Cu5Ag2 intermetallic in C2/m; ML-r2SCAN; volume dependence of the magnetic moment, ∂ln m/∂ln V: 1.1
SbNi6Al in P4/mmm; ML-r2SCAN; imaginary part of the interband dielectric function at 0.75 eV: 57